| Compound | Space group | System | Theory | Isochoric heat capacity per unit volume [MJ/(m³ K)] |
|---|---|---|---|---|
| CaAl3Zn3B9O20 | P2/m | at 300 K | ML-r2SCAN+U | 2.20 |
| Ca6GeO8 | Fm-3m | at 300 K | ML-r2SCAN+U | 2.41 |
| BaCeMg3O6 | Pnma | at 300 K | ML-DFT-r2SCAN | 2.65 |
| TlIn3Si5Ag4O18 | P4nc | at 300 K | ML-DFT-r2SCAN | 2.22 |
| Li3MgMnN3 | R-3 | at 300 K | ML-DFT-r2SCAN | 3.02 |
| Cu4CoNbO8 | Cmmm | at 300 K | ML-r2SCAN+U | 2.98 |
| NdNbO4 | Cmc21 | at 300 K | ML-DFT-r2SCAN | 2.42 |
| CaCoF4 | I4/mcm | at 300 K | ML-r2SCAN+U | 2.83 |
| Zn3CdSe4 | I-42m | at 300 K | ML-DFT-r2SCAN | 1.64 |
| LaMgScS4 | R3 | at 300 K | ML-DFT-r2SCAN | 1.63 |
| Zn12SnPb3Se16 | P2/m | at 300 K | ML-DFT-r2SCAN | 1.61 |
| Sr2Mg2SiMo2O10 | P63/mmc | at 300 K | ML-DFT-r2SCAN | 2.48 |
| RbK2P | Fm-3m | at 300 K | ML-DFT-r2SCAN | 1.33 |
| Ca2MoSe3 | P-1 | at 300 K | ML-r2SCAN+rVV10 | 1.66 |
| AcNbO4 | I41/a | at 300 K | ML-DFT-r2SCAN | 2.15 |
| MnLaGaS4 | Pnma | at 300 K | ML-DFT-r2SCAN | 1.71 |